Estimates, from a fitted model

# ML-estimated enthalpy of formation [eV/atom]; ML-estimated shear modulus [gigapascals]; ML-estimated volume per atom [Å³]; ML-estimated bulk modulus [GPa]
CoPb | 0.14, 52, 18.5, 100
Co$_{13}$Si$_{4}$ | -0.29, 76, 10.7, 220
Cd2O3 | -0.94, 37, 13.1, 120
BaH$_{6}$SeO$_{7}$ (space group Cc) | -1.38, 12, 11.4, 28
Dy$_{4}$ZnO$_{7}$ | -3.55, 67, 13.7, 150
VZr (space group P6$_{3}$/mmc) | -0.05, 26, 18.5, 110
SnAsSe$_{3}$ | -0.30, 15, 26, 28
Co$_{3}$I (space group Pm-3m) | -0.01, 29, 16.5, 66